None of the values below was calculated or measured; each is a machine-learned estimate of what the named method would yield. Some random noise has been added.

Turning to Co2Si-type Ni2Si(210) covered first with O impurities at 1.2e15 cm⁻² and then with Ag(111) (remark: this method has passed no lab check, and failed one on pairs that react), the ML-estimated r²SCAN+rVV10 film-substrate work of separation (including relaxation, with the impurity remaining on the surface where it is more stable) amounts to 1.3 J/m2.
Method: ML-estimated r²SCAN+rVV10; property: relaxed separation work; structure: the Sb(0001)/fluorite-type CoSi2(111) stack with Al impurities at 4.6e14 cm⁻² between the layers (remark: this method has passed no lab check, and failed one on pairs that react); value: 1.4 J/m2.
The relaxed adhesion energy (work per area to split the interface, minimized over which surface keeps the impurity) that ML-estimated r²SCAN+rVV10 assigns to an overlayer of W(110) on rock salt-type NaF(001) with 9.6e14 F atoms per square centimetre at the buried interface (remark: this method failed a lab check: a work of adhesion's change between two substrates) is 0.5 J/m2.
The relaxed interfacial work of separation obtained with ML-estimated r²SCAN+rVV10 for Sn(100) in contact with wurtzite-type GaN(10-10) across an interface containing 12.2 atoms/nm² of F (remark: this method failed its lab check) is about 1.7 J/m2.
Property: work of adhesion (energy per area to part the interface into relaxed surfaces, leaving the impurity where the energy is lower); system: the Mo(110)/pseudobrookite-type Ta3N5(110) boundary decorated with F at 1.8 atoms per nm² (remark: not checked against measurements); ML-estimated DFT-r2SCAN value: 2.0 J/m2.
